Sm on a GaN (10-10) substrate / ML-r²SCAN / interface energy: -1.81 J/m²
Re3B on Si(111), with segregated Ga / ML-r²SCAN / interface energy: 1.21 J/m²
Rh on an O-terminated diamond (100) substrate / ML-r²SCAN / interface energy: 0.77 J/m²
Rh2P on a BeTe (001) substrate / ML-r²SCAN / interface energy: 1.08 J/m²